Rough figures, taken from calculations and perturbed at random.

Evaluating the partitioning energy (bulk Al0.5Ga0.5As minus bulk GaAs) for Ge_Al or Ge_Ga at the Al0.5Ga0.5As/GaAs(001) interface (incorporated dose: 1.56x10^14 at/cm2) with approximate HSE06 hybrid DFT gives 0.07 eV.
This section concerns migration of the ruthenium interstitial in α-quartz germanium dioxide (No. 152, doubly positive, unpaired electrons: 2) (remark: If the spin changes on the way, to 4 unpaired electrons, the barrier in r2SCAN could be as low as 0.44 eV; If the spin changes on the way, to 4 unpaired electrons, the barrier in HSE06 could be as low as 0.42 eV), whose upper bound to the energy barrier for migration in three dimensions in approximate r2SCAN meta-GGA is about 1.67 eV.
For the GaAsSb (Sb fraction 0.6875)/InP heterojunction, pseudomorphic on InP(110), the ΔEv (GaAs0.3125Sb0.6875 relative to InP) expected from approximate HSE06+SOC is 0.8 eV.
Approximate r2SCAN meta-GGA Eb (isolated defects minus complex) for (Ti_Mg–H_i)^{•••} from Ti_Mg^{••} + H_i^{•} for titanium at the magnesium position paired with an interstitial hydrogen atom (Ti_Mg–H_i) in magnesium oxide (No. 225): -0.36 eV.
The approximate HSE06+SOC result for the ΔEv (GaP0.625Sb0.375 relative to In0.125Al0.875As) of GaP0.625Sb0.375/In0.125Al0.875As on GaAs(001) is about 0.7 eV.
If you need the ΔEc (GaAs0.9375Sb0.0625 relative to Ge) for the Ge/GaAsSb (Sb fraction 0.0625) heterojunction, pseudomorphic on Ge(110) (remark: this method failed a lab check: barrier for electrons), approximate HSE06+SOC gives about -0.2 eV.
For reference, the approximate r2SCAN (VASP, relaxed) energy of segregation from the bulk for Sb for Ge in plane 5 (site 3, with 2 Ge and 2 Si as neighbours) at a contact of amorphous Ti0.50(Si,Ge)0.50 on Si0.5Ge0.5, sample 22 is about -0.33 eV.
Method: approximate r2SCAN (VASP, relaxed); property: energy of segregation from the bulk; structure: interstitial Al in the amorphous film of an a-Mo0.33Si0.67/Si contact (site 2, 1 Mo and 5 Si neighbors, sample 3); value: about -1.1 eV.
The approximate PBE0 prediction for the (3−/2−) level relative to the valence band maximum of hafnium at the silicon position paired with hafnium at the silicon position (Hf_Si–Hf_Si) in beta-silicon nitride (No. 176) (remark: some electrons of Hf_Si–Hf_Si(-3) may be the host's own) is about 6.1 eV.
For B_Ga or B_In at the In0.25Ga0.75As/GaAs(001) interface (incorporated dose: 1.56x10^14 at/cm2), we find the approximate HSE06 hybrid DFT segregation energy from bulk GaAs to be about -0.02 eV.
Density functional theory with approximate HSE06 hybrid DFT puts the energy of the highest saddle point for an impurity jump for vacancy-assisted diffusion of substitutional gallium on boron sites in zinc-blende boron arsenide (No. 216, triply negative) (remark: The r2SCAN search in 216 sites also met a path whose top is at only about 3.4 eV) at 1.98 eV.
Density functional theory with approximate r2SCAN meta-GGA puts the (−/+) level relative to the valence band maximum for magnesium at the titanium position paired with an interstitial hydrogen atom (Mg_Ti–H_i) in tetragonal strontium titanate (No. 140) (remark: sensitive to the host's soft mode; the perfect host can distort, which the reference lacks; the host may rearrange around Mg_Ti–H_i(+1)) at about 0.10 eV.
Within the approximate HSE06 hybrid DFT approximation, the Eb (isolated defects minus complex) for neutral pair from neutral constituents for nitrogen at the oxygen position paired with silicon at the aluminum position (N_O–Si_Al) in α-alumina takes the value about 6.09 eV.
Note that the approximate r2SCAN meta-GGA segregation energy from bulk Si0.75Ge0.25 for Sb incorporated on Ge or Si sites at the boundary between the Si0.75Ge0.25 layer and the underlying Si(110) (incorporated dose: 0.6x10^14 at/cm2) (remark: the alloy is an ordered stand-in) is 0.0 eV.
We report the approximate HSE06 hybrid DFT metastable (2−/−) level relative to the valence band maximum for Al on Hf's site next to Al on Zr's site in HfZrO4 (Pc, an ordered alloy) as 1.31 eV.
System: the Ti host with Pd solute at T = 600 K; functional: approximate r2SCAN meta-GGA; ΔG_seg at grain boundaries: about 0.0 eV.
The entry for the 1L WSe2/Ti(11-20) interface (remark: the sheet didn't stay whole; this method failed a lab check: a barrier's change between two contacts, against spectra) records the approximate r2SCAN+rVV10 with HSE06 band edges φBp as 1.1 eV.
Density functional theory with approximate HSE06 hybrid DFT puts the (−/0) level's depth below the conduction band minimum for beryllium at the boron position (Be_B) in hexagonal boron nitride at 4.98 eV.
